Every entry in this file is a machine-learned estimate of what the listed functional would return, not a calculated or measured result. Some random noise has been added.

Q: What is the ML-HSE06 complex binding energy (sum of the two neutral formation energies minus that of the neutral pair) for a complex of Nb substituting for Si and Nb at a site normally held by Si at nearest-neighbour separation in Si3N4? A: 0.8 eV.
Here the interfacial work of separation for the In(101)/fluorite-type BaF2(111) interface after the addition of 6.1 atoms of H per square nanometre (remark: not checked against measurements) is given by ML-r2SCAN as 0.06 J/m2.
Method: ML-r2SCAN; property: segregation energy (dopant energy at the best interface site minus that inside the semiconductor); structure: one Au atom in an interstitial position at the buried interface of Zn-covered Si(001) (remark: an idealized interface); value: about -2.91 eV.
Estimated relaxed interfacial work of separation for Al(111) deposited over 4.6 atoms of P per square nanometre on ε-TaN-type TaN(11-20) (remark: not checked against measurements) (ML-r2SCAN): about 1.0 J/m2.
The table lists the ML-HSE06 pair binding energy (neutral charge states, negative if unbound) for Mo at a site normally held by Si and substitutional Zr in adjacent positions in the Si lattice as about 2.3 eV.
The binding energy (neutral pair relative to its separate neutral parts, positive if bound) for the 1NN complex of the H-on-O substitution with Ag at an interstitial site in SiO2 (P3221), according to ML-HSE06, is about 2.85 eV.
The ML-HSE06 data give the pairwise binding energy for the Co-on-Te substitution immediately neighbouring the P-on-Mo substitution in monolayer MoTe2 (remark: all defects neutral) as 1.83 eV.
For the Cu (fcc)/Si(001) heterointerface hosting P on a host lattice site (remark: an idealized interface), we find the ML-r2SCAN dopant segregation energy (positive if the dopant prefers the semiconductor interior to every interface site) to be -0.9 eV.
ML-r2SCAN+rVV10 puts the work of separation (relaxed, with the impurity staying on whichever surface gives the lower energy) for the Ce(111)/MoB(110) (α-MoB structure) interface after the addition of 4.0e14 atoms/cm² of B (remark: this method has passed no lab check, and failed one on pairs that react) at about 3.97 J/m2.
ML-r2SCAN+rVV10 | Ca(111) deposited over 1.22 ML of F on aluminium diboride-type ScB2(10-11) (remark: this method has passed no lab check, and failed one on pairs that react) | relaxed separation work (lower of the values for leaving the impurity on the film or on the substrate) | about 1.7 J/m²
Our ML-r2SCAN estimate of the segregation energy (energy change on moving the dopant from inside the semiconductor to its most stable interface site) for substitutional N on the Si site at the buried interface of Mo3Ga-covered Si(001) (remark: an idealized interface) is -2.2 eV.
